Learned estimates of DFT results for materials that may not exist:

ML-r²SCAN with hybrid band edges run on amorphous Zn0.7Ti0.3O1.11N0.12 on GaN (remark: a learned potential made the glass; this method failed a lab check) finished: ΔEc (insulator relative to the semiconductor) = 0.51 eV
ML-r²SCAN with hybrid band edges run on 4H-SiC covered by a-Ti₀.₇Ga₀.₃O₁.₈₅ (remark: a learned potential made the glass; this method failed a lab check) finished: ΔEc (insulator relative to the semiconductor) = -0.16 eV